Values estimated by a neural network for known or invented materials.

ML-hybrid DFT (HSE06) gives Be₃Zn₃Se₄S₂ (I-42d, No. 122) an estimated band gap of 3.71 eV.
ML-hybrid DFT (HSE06) predicts that YSiF (Cmcm, No. 63) has an estimated band gap of 0.00 eV.